Estimates for ideal, clean interfaces

- PtGeSe(010)/RbH(110) interface: estimated r2SCAN+rVV10 work of separation per unit area 0.35 J/m²
- NbIr3(100)/TbMg(110) interface: estimated r2SCAN+rVV10 work of separation per unit area 4.28 J/m²
- P-31m Ta2N(11-2-1) on I-42d CaGeN2(101): estimated r2SCAN+rVV10 (remark: this method failed a lab check: work of separation) work of separation per unit area 2.5 J/m²
- Ta3AlC2(0001)/NdGa2(10-11) interface: estimated r2SCAN+rVV10 work of separation per unit area 3.44 J/m²